Output of a DFT surrogate for materials that may not exist (not calculations):

With ML-r2SCAN+rVV10 with HSE06 band edges, we obtain for Sr3Ti2O7(001) with a Sr3P2O8(0001) overlayer a hole barrier from Sr3P2O8 into Sr3Ti2O7 of -1.36 eV.
Calculations on a Nb substitutional on In (NbIn) in ordered In0.5Al0.5N [Pna21] with ML-r2SCAN with HSE06 band edges (remark: further charges may be stable) yield a charge-state transition level (0/+1) referenced to the VBM of 2.65 eV.
Calculations on amorphous Zn48Bi27In19Zr6 oxide with ML-r2SCAN+rVV10 (remark: a learned potential made the glass) yield a formation energy relative to the pure elements of -1.68 eV/atom.
With ML-DFT-r2SCAN, we obtain for Ru6In2Ni [Imm2] a formation energy from the elements of 0.10 eV/atom.
Calculations on amorphous Si0.76Y0.16Sc0.08O1.742N0.092 with ML-DFT-r2SCAN (remark: a learned potential made the glass) yield a predicted bandgap energy with band tails included of 4.12 eV.
With ML-DFT-r2SCAN, we obtain for Sr3La8InSi3Ge9Pd16 [P4/mmm] a predicted electronic band gap of 0.00 eV.
With ML-DFT-PBEsol, we obtain for Ti3BeB5 [Cmcm] a bulk modulus K of 243 GPa.
Calculations on Rb2O(110) with a Ba5Ta4O15(0001) overlayer with ML-r2SCAN+rVV10 with HSE06 band edges yield a hole barrier from Ba5Ta4O15 into Rb2O of -2.65 eV.
With ML-DFT-r2SCAN, we obtain for NaCoC4O4 [C2/c] a hole effective mass mh* of 18.8 m_e.
Calculations on Ag7AsSe2S4 [P21/m] with ML-DFT-r2SCAN yield an effective mass of electrons of 0.259 m_e.
Calculations on YCo4Ag6 [I-42m] with ML-DFT-r2SCAN yield a shear modulus of 35.3 GPa.
With ML-r2SCAN+U, we obtain for CoSnF7 [P21] a predicted electronic band gap of 2.37 eV.
Calculations on Mg4PdAu3 [R-3m] with ML-DFT-HSE06 yield a predicted electronic band gap of 0.00 eV.
With ML-DFT-r2SCAN, we obtain for KCo5S8 [Cm] (remark: without LO-TO splitting) a highest Γ-point phonon frequency of 408 cm⁻¹.
Calculations on Ag(111) on NbO(110) (niobium monoxide structure) with ML-r2SCAN+rVV10 (remark: this method failed a lab check) yield a work of interfacial separation per unit area of 2.08 J/m^2.
Calculations on BaSrAlZnBO6 [P21/c] with ML-DFT-r2SCAN yield a predicted electronic band gap of 4.17 eV.
With ML-r2SCAN+rVV10, we obtain for YF4 [C2/m] a predicted electronic band gap of 3.21 eV.
With ML-r2SCAN+rVV10, we obtain for amorphous (HfO2)0.601(P2O5)0.21(Al2O3)0.105(Y2O3)0.084 (remark: a learned potential made the glass) a formation energy relative to the pure elements of -3.30 eV/atom.
With ML-DFT-r2SCAN, we obtain for a neutral Ta vacancy in TaZnCo2Cu [Amm2] (Ta-rich) an E_form of 2.97 eV.
With ML-DFT-r2SCAN, we obtain for LaZrIn2 [C2/m] an ωp of 2.63 eV.
With ML-r2SCAN+rVV10, we obtain for LiUI4Cl2 [C2] a bulk modulus K of 11.0 GPa.
Calculations on Co diffusion via vacancies in D019 NbCo3 (path: the easiest) with ML-r2SCAN on a learned potential's paths yield a migration energy barrier of 1.53 eV.
Calculations on a Ru(0001)/HfS2(0001) stack with ML-r2SCAN+rVV10 with HSE06 band edges (remark: this method failed a lab check) yield a Schottky barrier Φn of 0.21 eV.
Calculations on Ca5Lu8Zn4O21 [I4/m] with ML-DFT-HSE06 yield a predicted electronic band gap of 4.72 eV.